amorphous SiLaOx (Si:La = 77:23) by ML-HSE06 (remark: a learned potential made the glass) -> estimated Eg (with band tails) 5.83 eV
amorphous Ge–Si–Se (10 at.% Ge, 8 at.% Si and 82 at.% Se) by ML-HSE06 (remark: a learned potential made the glass) -> estimated electronic band gap ignoring tail states 2.40 eV